Surrogate-model predictions

We ran surrogate r2SCAN+rVV10 on RbSmS<sub>2</sub>(10-14) grown on RbLuS<sub>2</sub>(10-14) and found that its work of separation is 1 J m⁻².

When ZnTe(111)A grown on InP(111)A is calculated with surrogate r2SCAN+rVV10, the work of separation is 1.1 J m⁻².

When Pd<sub>3</sub>Te<sub>2</sub>(021) grown on BaAg<sub>5</sub>(0001) is calculated with surrogate r2SCAN+rVV10, the work of separation is 1.8 J m⁻².

When Os(0001) deposited on β-NaFeO2-type MgSiN<sub>2</sub>(100) is calculated with surrogate r2SCAN+rVV10 (remark: this method failed its lab check), the work of separation is 2.6 J m⁻².

We ran surrogate r2SCAN+rVV10 on LaTe(100) grown on Ni<sub>2</sub>In<sub>3</sub>(01-11) and found that its work of separation is 1.3 J m⁻².

We ran surrogate r2SCAN+rVV10 on ScB<sub>12</sub>(111) grown on ScB<sub>2</sub>(0001) and found that its work of separation is 7.3 J m⁻².

We ran surrogate r2SCAN+rVV10 on Fm-3m Rh2P(111) on Pnma PdSi(011) and found that its work of separation is 2.7 J m⁻².

When P63/mmc SrIn2P2(0001) on R-3m CuCrO2(1-102) is calculated with surrogate r2SCAN+rVV10, the work of separation is 1.1 J m⁻².